Properties predicted by machine learning (not simulated directly).

CuGeLa3 (P3_212) by ML-DFT (r2SCAN) => plasma frequency 1.58 eV
Ta4V3Rh (P4/mmm), (211) surface by ML-DFT (r2SCAN) => workfunction 4.00 eV